Estimated by a model fitted to DFT

Task: estimate the ML-predicted hybrid DFT (HSE06) result for the Li–vacancy complex (Li_i–V_Hf) in hafnium oxide (HfO2) in Pca2_1.
Answer: binding energy E_b for (V_Hf–Li_i)^{•} from V_Hf^{×} + Li_i^{•} (> 0 is attractive) 1.87 eV